Predictions of a model fitted to DFT for possibly hypothetical materials:

Task: estimate the ML-r²SCAN result for amorphous SiO2/HfO2 with an oxide layer of 75% Cs and 25% Zr (remark: a learned potential made the glass; this method failed a lab check; the HfO2 is largely crystalline).
Answer: ΔVt -1.700 V

Q: What does ML-r²SCAN+rVV10 give for amorphous W79Zr14Pb7 oxide (remark: a learned potential made the glass)?
A: The formation energy relative to the pure elements is -2.38 eV/atom.

Q: What does ML-r²SCAN+rVV10 give for a neutral Cs vacancy (V_Cs) in CsTa2Bi2 (C2/m, #12) (Cs-rich)?
A: The E_f is 1.54 eV.

Q: What does ML-r²SCAN give for RbHgSbSe3 (P21212, #18)?
A: The ion-clamped dielectric constant (r²SCAN) is 6.74.